Output of a DFT surrogate for real and hypothetical materials.

Task: estimate the ML-r2SCAN+rVV10 with HSE06 band edges result for trigonal Pr2O2S(01-11) contacted by fcc Ag(100) (remark: this method failed a lab check; 4f levels left out).
Answer: electron barrier 1.38 eV

Task: estimate the ML-HSE06 result for a N-for-O substitution in In2ZnO4 (No. 227) (remark: further charges may be stable).
Answer: transition level above valence band (0/-1) 1.98 eV